Machine-learning estimates, not calculations

* P6/mmm TiB2(0001) on Pm-3m YZn(100): estimated r²SCAN+rVV10 interface separation energy 4.6 J/m²
* TiN(001)/NiSi₂(111): estimated r²SCAN+rVV10 (remark: this method has passed no lab check, and failed one on pairs that react) work of interfacial separation per unit area 1.7 J/m²
* Pt(100)/Ni₃S₂(011̄2) stack: estimated r²SCAN+rVV10 interface separation energy 3.5 J/m²
* Cmc21 WP2(010) on P63mc AlN(10-10): estimated r²SCAN+rVV10 (remark: this method failed a lab check: work of separation) interface separation energy 1.9 J/m²
* Ti₂C(100)/BaSnO₃(110) stack: estimated r²SCAN+rVV10 (remark: this method failed a lab check: work of separation) interface separation energy 4.2 J/m²
* ScPt₃(111)/TiTe₂(0001) stack: estimated r²SCAN+rVV10 interface separation energy 1.5 J/m²
* Pna21 CdP2(100) on C2221 Y3TaO7(010): estimated r²SCAN+rVV10 interface separation energy 0.7 J/m²
* LaPt₂(100)/HoTe(100) stack: estimated r²SCAN+rVV10 interface separation energy 1.9 J/m²
* Re(101̄0)/Te₂SO₇(010) stack: estimated r²SCAN+rVV10 (remark: this method failed a lab check: work of separation) interface separation energy 0.6 J/m²
* SiGe(110)/Li₂Te(110) stack: estimated r²SCAN+rVV10 interface separation energy 0.8 J/m²
* V₂B₃(010)/ZnGeAs₂(100) stack: estimated r²SCAN+rVV10 (remark: this method failed a lab check: work of separation) interface separation energy 2.8 J/m²
* CoPt(100)/NiTiO₃(0001) stack: estimated r²SCAN+rVV10 (remark: this method failed a lab check: work of separation) interface separation energy 1.5 J/m²
* Sb(0001) on Sc-ended ScB2(0001) (aluminium diboride structure): estimated r²SCAN+rVV10 (remark: this method has passed no lab check, and failed one on pairs that react) work of interfacial separation per unit area 1.6 J/m²